- BiSbOS2(001) surface (No. 129): ML-r2SCAN+D4 valence band maximum below the vacuum level 4.9 eV
- Cu6TaNbSe8 (No. 216), interstitial H atom (H_i): ML-r2SCAN with HSE06 band edges (remark: further charges may be stable) (+/0) donor level above the valence band 1.0 eV
- Ce3Pd2O8 (No. 139), Ta replacing Ce (Ta_Ce), defect formation energy minimized over growth conditions: ML-r2SCAN with HSE06 band edges (remark: further charges may be stable) formation energy ΔE_f with the Fermi level at the center of the bandgap 1.6 eV
- Ba7Zr(BO3)6 (No. 148), N replacing O (N_O): ML-DD-RSH-CAM (remark: further charges may be stable) (0/-) acceptor level above the valence band 3.6 eV
- Sr2Al2(B2O5)(BO3)2 (No. 100): ML-hybrid DFT (HSE06) optical permittivity ε_opt 2.7
- ZrNb2Te3(001) surface (No. 139): ML-DFT (r2SCAN) workfunction 4.1 eV
- Zr3IBr7 (Cm): ML-r2SCAN+U+rVV10 predicted band-gap energy 0.8 eV
- Zn0.75Cd0.25Se0.625Te0.375–Hg0.375Zn0.625Se0.4375Te0.5625 heterointerface, pseudomorphic on CdS0.5625Te0.4375(001): ML-HSE06 + SOC (remark: this method failed a lab check) conduction band offset E_c(Hg0.375Zn0.625Se0.4375Te0.5625) − E_c(Zn0.75Cd0.25Se0.625Te0.375) -0.4 eV
- Ba2Sc2ZnW2O12(01-12) surface (No. 148), from the bulk band edges: ML-hybrid DFT (HSE06) valence band maximum below the vacuum level 6.8 eV
- K2TlBiI6 (No. 38): ML-r2SCAN+rVV10 electron effective mass 0.5 mₑ
- ScPt3 contact on H-terminated diamond (001): ML-r2SCAN with HSE06 band edges (remark: this method failed a lab check) n-type SBH 4.8 eV
- SrCa3B (No. 38): ML-DFT (r2SCAN) formation enthalpy 0.0 eV atom⁻¹
- LiSnB6 (No. 64): ML-DFT (r2SCAN) G-modulus 119 GPa
- Ba9Ga24Ir8Rh6O9 (P-62m): ML-DFT (r2SCAN) plasma frequency 2.3 eV
- RbSc2Si2Te2 (P-3m1), (01-11) surface: ML-DFT (r2SCAN) workfunction 3.7 eV
- Ti16Cr7GaFeSb7 (R3m): ML-DFT (r2SCAN) predicted band-gap energy 0.0 eV
- Ni (111) contact to ML antimonene: ML-r2SCAN+rVV10 work of separation without relaxation 1.6 J m-2
- trigonal SnSe2 (0001)/cubic SrO (100) interface: ML-r2SCAN+rVV10 (remark: this method failed a lab check) ideal work of separation (W_sep) 0.4 J m-2
- C13H18F3NO4 (No. 4): ML-r2SCAN+rVV10 hole effective mass 16 mₑ
- BaAc2O4 (R-3m), (01-15) surface: ML-r2SCAN+rVV10 surface energy per unit area 0.8 J m-2
- LaSc0.25Y0.75O3–CaSnO3 heterointerface, pseudomorphic on GdScO3(001): an ML model of a dielectric-dependent hybrid + SOC (remark: this method failed a lab check) valence band offset E_v(LaSc0.25Y0.75O3) − E_v(CaSnO3) 0.9 eV
- Sc2IrCuRh4 (No. 38): ML-DFT (r2SCAN) predicted band-gap energy 0.0 eV
- Sr2RuGa (No. 160): ML-r2SCAN+rVV10 plasma frequency 3.3 eV
- Ba3Sr4ZnCd3NiO12 (P-1): ML-hybrid DFT (HSE06) predicted band-gap energy 3.0 eV